Estimated by a model fitted to DFT

P63/mmc TaS2(0001) on I-42d AgAlSe2(110) by ML-estimated r2SCAN+rVV10 (remark: this method failed a lab check: work of separation) → interface separation energy 0.26 J m-2
Im-3m Cr(100) on Pm-3m Ti3InN(100) by ML-estimated r2SCAN+rVV10 → interface separation energy 4.38 J m-2
PtGe2 (010)/YZn (110) interface by ML-estimated r2SCAN+rVV10 → interface separation energy 2.54 J m-2
Pb(001) on LaAlO3(10−14) (rhombohedral perovskite structure) by ML-estimated r2SCAN+rVV10 (remark: this method failed a lab check: a work of adhesion's change between two substrates) → work of interfacial separation per unit area 0.49 J m-2